formula	symmetry	theory	estimated band gap [eV]
La2Co4Ge3P	P4mm, no. 99	ML-PBEsol	0.00
La3MgSi3O8F7	P21/m, no. 11	ML-r2SCAN+D3	5.58
BaAg2CuV2O8	P-1, no. 2	ML-r2SCAN+U	1.67
FrBaNp2Cu2Te3Se3	Cmcm, no. 63	ML-r2SCAN+rVV10	0.11
HfMnO4	Cmmm	ML-r2SCAN+U	1.16
Ca3Ti3Sb4	C2/m, no. 12	ML-r2SCAN	0.00
Nb2Al2GeSi	Pnna	ML-r2SCAN+rVV10	0.00
TiCuP	Pnma	ML-r2SCAN	0.00
Sc2EuSb	Cmcm	ML-r2SCAN+rVV10	0.00
La4IrSi3	Pmm2, no. 25	ML-r2SCAN	0.00
Ni3HfO5	P1, no. 1	ML-r2SCAN	2.04
ZnBeSe2	P3m1	ML-r2SCAN	2.80